Estimates for ideal, clean interfaces

Compound  Theory  Remark  Work of separation [J m⁻²]
TiAl(101) on PbWO4(101) (scheelite structure)  ML-estimated r²SCAN+rVV10  this method failed a lab check: a work of adhesion's change between two substrates  0.93
V6Si5(011)/Pd3Te2(010) interface  ML-estimated r²SCAN+rVV10  -  2.73
Fm-3m Cs2ZrCl6(100) on P21/c TaON(100)  ML-estimated r²SCAN+rVV10  -  0.28
Ru(10-11)/CdAs2O6(10-10) interface  ML-estimated r²SCAN+rVV10  this method failed a lab check: work of separation  2.98
P42/mnm IrO2(100) on P4/mmm NbRu(101)  ML-estimated r²SCAN+rVV10  -  4.89
R-3m Ba2PCl(0001) on P-3m1 PtS2(0001)  ML-estimated r²SCAN+rVV10  -  0.25
P4/mmm SrNb4O6(001) on Pm-3m SrMg(111)  ML-estimated r²SCAN+rVV10  -  1.83
Rb2PtC2(10-10)/BaSnF6(10-10) interface  ML-estimated r²SCAN+rVV10  -  0.42
ZrSi(111)/RuO2(110) interface  ML-estimated r²SCAN+rVV10  -  3.22
NbRu(101)/In2Ge2O7(110) interface  ML-estimated r²SCAN+rVV10  this method failed a lab check: work of separation  2.6
HoRh(110)/Au(100) interface  ML-estimated r²SCAN+rVV10  -  2.94
Ga(010)/Mg-terminated aluminium diboride-structured MgB2(0001)  ML-estimated r²SCAN+rVV10  this method has passed no lab check, and failed one on pairs that react  2.09
NbTe4(110)/TmMg(100) interface  ML-estimated r²SCAN+rVV10  -  2.61
SrGa4(101)/WSi2(101) interface  ML-estimated r²SCAN+rVV10  -  2.34
P4/mmm BaNb4O6(001) on P4/nmm SnO(001)  ML-estimated r²SCAN+rVV10  this method failed a lab check: work of separation  0.57
Al3Sc(111) on ZrO2(110) (polar orthorhombic hafnia structure)  ML-estimated r²SCAN+rVV10  this method failed a lab check: a work of adhesion's change between two substrates  1.54
Nb3Pt(110)/RbTbS2(10-14) interface  ML-estimated r²SCAN+rVV10  this method failed a lab check: work of separation  1.73
CoAl(110) on K-ended KMgF3(001) (cubic perovskite structure)  ML-estimated r²SCAN+rVV10  this method failed a lab check: a work of adhesion's change between two substrates  0.3
TbHg(110)/In2Si2O7(110) interface  ML-estimated r²SCAN+rVV10  this method failed a lab check: work of separation  2.64
Ir3Ge7(110)/Ag(110) interface  ML-estimated r²SCAN+rVV10  -  1.88
Zr5Ge3(10-10)/PdCoO2(0001) interface  ML-estimated r²SCAN+rVV10  -  5.61
TiSi2(111) [Fddd]/Bi(01-12) interface  ML-estimated r²SCAN+rVV10  -  0.92
β-Co(110)/Ir(110) interface  ML-estimated r²SCAN+rVV10  -  4.43
Sr(001)/Ta-terminated ε-Fe2N-structured Ta2N(0001)  ML-estimated r²SCAN+rVV10  this method has passed no lab check, and failed one on pairs that react  1.85
Al(001)/zircon-structured HfSiO4(100)  ML-estimated r²SCAN+rVV10  this method failed a lab check: a work of adhesion's change between two substrates  0.85
Mo(110)/BaZrN2(001) interface  ML-estimated r²SCAN+rVV10  this method failed a lab check: work of separation  0.94
Zr2Si(101)/Ru(0001) interface  ML-estimated r²SCAN+rVV10  -  4.31
Pm-3n Nb3Te(110) on Ima2 Ca2Ga2O5(010)  ML-estimated r²SCAN+rVV10  this method failed a lab check: work of separation  3.15
HfTe2(0001)/Nb2AlC(0001) interface  ML-estimated r²SCAN+rVV10  -  1.69
Pnma Co2Si(001) on P42/mnm TiO2(101)  ML-estimated r²SCAN+rVV10  this method failed a lab check: work of separation  1.66
P-4m2 Si3Ge(110) [diamond structure (100)] on I41/a CaWO4(001)  ML-estimated r²SCAN+rVV10  -  1.45
Nb5Se4(100)/YB6(110) interface  ML-estimated r²SCAN+rVV10  -  1.15